Surrogate-model predictions

LaB6(111) on hexagonal Si3N4(10-10)
functional: ML-estimated r2SCAN+rVV10
remark: this method failed a lab check: work of separation
interfacial work of separation: 1.89 J/m^2